A machine-learned model estimated all of the following values to approximate the stated functional; they are not calculations or measurements. Some random noise has been added.

Our ML-r2SCAN estimate of the interface segregation energy (referenced to the dopant inside the semiconductor, negative if the best interface site attracts it) for Te on the Si sublattice sitting between the ScRh₃ (relaxed from COD 2310176) film and the Si(100) surface (remark: an idealized interface) is about -1.45 eV.
With exchange and correlation described by ML-r2SCAN, the impurity-modified work of separation for NiAl(110) on rock salt-structured ZrC(001) with 10.5 atoms/nm² of Mg where the two meet (remark: not checked against measurements) is 1.56 J/m².
Our ML-HSE06 estimate of the binding energy (cost of moving the two defects far apart, all species neutral) for a defect pair in WS₂ monolayer with an adsorbed Cr atom next to Pd at a site normally held by W is 5.0 eV.
The ML-r2SCAN value of the work of adhesion (energy per area to part the interface into relaxed surfaces, leaving the impurity where the energy is lower) for a layer of RuAl(110) on a substrate of CrB-structured TaB(111) with 0.88 ML of Al sandwiched between them (remark: not checked against measurements) is 3.6 J/m².
When W on Al's site next to interstitial F in rhombohedral LaAlO3 (R-3c) is treated with ML-HSE06, the binding energy of the complex (neutral defects, > 0 is attractive) is 2.5 eV.
The ML-r²SCAN+rVV10 result for the relaxed adhesion energy (work per area to split the interface, minimized over which surface keeps the impurity) of a film of In(101) on β-YF3-structured YF₃(111) with Cl at a coverage of 1.31 ML at the interface (remark: this method failed a lab check: a work of adhesion's change between two substrates) is 0.10 J/m².
We consider the H_i–H_i pair in zinc-blende gallium(III) arsenide, for which the ML-HSE06 pair binding energy for neutral pair from neutral constituents (positive if bound) is 2.2 eV.
The ML-r2SCAN functional places the segregation energy per dopant atom for Ru at an interstitial site placed at the a-Tb₂O₃-on-Si(100) interface (remark: an idealized interface; a learned potential made the glass) at -0.53 eV.
Entry for P on Hf's site next to interstitial vanadium in HfO2 (Pca21): ML-HSE06 E_bind for neutral pair from neutral constituents (positive if bound) = about 3.7 eV.
